Estimates, from a fitted model

Each compound, then its ML-estimated band gap [eV]
PrCuO₃ = 0.56
Co₀.₀₂Se₂Sn₀.₉₈ = 1.14
Zn₂CdS₃ = 3.08
Ti₇Al₁.₉₂Mg₀.₀₈O₁₅ = 0.68
Na₁.₈Li₀.₂TiO₃ (Cmcm, #63) = 3.98
P₂O₃F₆ = 7.77
RbGa₅Cd₄O₁₂ = 2.85
ZnZrSe3 = 1.27